Ba-Au-Cd compound Ba2AuCd5 (No. 7); ML-r²SCAN; E_f -0.40 eV per atom